Learned estimates of DFT results for real and hypothetical materials (not simulated directly).

[ML-r2SCAN] triclinic C11H15N3O4S (P-1): r2SCAN electronic dielectric constant = 2.82
[ML-HSE06] trigonal Cs3Er(PO4)2 (P-3m1): high-frequency dielectric constant = 2.76
[ML-HSE06] tetragonal NaSrHfSbO6 (P42/mmc): high-frequency dielectric constant = 3.63
[ML-r2SCAN] orthorhombic KCuZnTiS4 (Ama2): r2SCAN electronic dielectric constant = 4.98
[ML-HSE06] rhombohedral SrLaPSe (R3m): high-frequency dielectric constant = 7.15
[ML-HSE06] CdBeS2 (Pmc21): high-frequency dielectric constant = 5.13
[ML-HSE06] apatite-type Sr5V3O12Br: high-frequency dielectric constant = 3.21
[ML-HSE06] orthorhombic Rb2Cd4Se4S3 (Cmc21): high-frequency dielectric constant = 5.07
[ML-r²SCAN+U and HSE06] NaMnNbO4 (Pnma): high-frequency dielectric constant = 3.51
[ML-HSE06, on the structure from r²SCAN] monoclinic Sc6Ta2Zn4Rh2O21 (C2/c): HSE06 electronic dielectric constant = 4.45
[ML-r²SCAN+rVV10 and HSE06] CaAsSe3 (P-1): high-frequency dielectric constant = 6.38
[ML-r2SCAN] LaAgF4 (P-3m1): high-frequency dielectric constant = 2.77
[ML-r²SCAN and r²SCAN+rVV10] triclinic K4ZnP2S8 (P-1): high-frequency dielectric constant = 3.67
[ML-HSE06] Gd2WO6 (P2/c): high-frequency dielectric constant = 4.35
[ML-HSE06] trigonal Cs2HfF6 (P-3m1): high-frequency dielectric constant = 2.18
[ML-HSE06] orthorhombic Y2Mn2Nb3Zn3Cr3O17 (Imma): high-frequency dielectric constant = 4.96
[ML-HSE06] rhombohedral Ra3AgSbO6 (R-3c): high-frequency dielectric constant = 3.90
[ML-r2SCAN] orthorhombic SrTiO3 (Pna21): r2SCAN electronic dielectric constant = 5.35
[ML-r2SCAN] triclinic LiCoAgSnS4 (P-1): r2SCAN electronic dielectric constant = 6.76
[ML-r2SCAN] monoclinic CdBeSe2 (Cc): r2SCAN electronic dielectric constant = 6.16
[ML-r2SCAN] orthorhombic Li2RbInP2 (Ibam): r2SCAN electronic dielectric constant = 6.52
[ML-r²SCAN+U and HSE06] monoclinic CeVO4F (C2/m): high-frequency dielectric constant = 4.20
[ML-r2SCAN] triclinic Li7P3S11 (P-1): r2SCAN electronic dielectric constant = 3.93
[ML-r²SCAN and r²SCAN+rVV10] trigonal CsRbSnPbBr6 (P-3): high-frequency dielectric constant = 4.33